Estimated by a model fitted to DFT

Calculations on C on O's site next to Mn on Hf's site in monoclinic HfO2 (space group P21/c) with ML-predicted HSE06 (remark: shallow levels aren't counted) yield a transition level (1+/1−) above E_v of 3.56 eV.
Calculations on a pair made of Al-site Ga and Al-site Li in α-Al₂O₃ (space group R-3c) with surrogate HSE06 (remark: shallow levels aren't counted) yield a double acceptor level (1−/2−) above E_v of 1.5 eV.
Calculations on a pair made of N-site As and Al-site Be in wurtzite AlN (space group P6₃mc) with ML-estimated HSE06 (remark: shallow levels aren't counted) yield a transition level (4+/3+) above E_v of 0.25 eV.
Calculations on N on O's site next to Ti on In's site in bixbyite In2O3 (space group Ia-3) with ML-predicted HSE06 (remark: shallow levels aren't counted) yield a transition level (4+/3+) above E_v of 0.88 eV.
Calculations on Ti on Ga's site next to interstitial Cl in beta-Ga2O3 (space group C2/m) with estimated HSE06 (remark: shallow levels aren't counted) yield a double donor level (2+/1+) above E_v of 2.28 eV.
With estimated HSE06, we obtain for a pair made of O-site As and Cu in an interstitial position in C-type Y₂O₃ (remark: shallow levels aren't counted) a donor level (1+/0) above E_v of 2.55 eV.
Calculations on a pair made of Si-site Sc and an O vacancy defect in low quartz (SiO₂) with surrogate HSE06 (remark: shallow levels aren't counted) yield a transition level (1+/1−) above E_v of 4.2 eV.
With estimated HSE06, we obtain for a pair made of O-site N and Fe in an interstitial position in zincite (ZnO) (remark: shallow levels aren't counted) a donor level (1+/0) above E_v of 2.05 eV.